None of the values below was calculated or measured; each is a machine-learned estimate of what the named method would yield. Some random noise has been added.

Method: surrogate DFT (r2SCAN); property: segregation energy (dopant energy at the best interface site minus that inside the semiconductor); structure: the Hf5Sn3 (relaxed from COD 1523285)/SiGe (001) interface with substitutional Sn on the Si site (remark: an idealized interface); value: about -0.65 eV.
Surrogate DFT (r2SCAN) | Mn at an interstitial site at an interface site in the Os (hcp)/SiGe (001) stack (remark: an idealized interface) | segregation energy (negative when the best interface site is more stable than a site inside the semiconductor) | -2.5 eV
For the a-Ga2O3/Si (001) interface with interstitial Co (remark: an idealized interface; a learned potential made the glass), we find the surrogate DFT (r2SCAN) segregation energy per dopant atom to be about 0.2 eV.
The interfacial segregation energy for an interstitial Cu atom at an interface site in the Y3Si5/SiGe (001) stack (remark: an idealized interface), according to surrogate DFT (r2SCAN), is -2.4 eV.
We report the surrogate DFT (r2SCAN) interfacial dopant segregation energy for interstitial Sc at the interface of a-Al0.9Mg0.1O1.45 on SiGe (001) (remark: an idealized interface; a learned potential made the glass) as about -3.8 eV.
Turning to one Hf atom in an interstitial position at the interface of Si (001) with an overlayer of YNi (relaxed from COD 2106095) (remark: an idealized interface), the surrogate DFT (r2SCAN) dopant segregation energy (positive if the dopant prefers the semiconductor interior to every interface site) amounts to about -3.2 eV.
For one Na atom in an interstitial position located at the Si (111)/Ni3Ge (Cu3Au type) boundary (remark: an idealized interface), we find the surrogate DFT (r2SCAN) interface segregation energy to be about -1.4 eV.
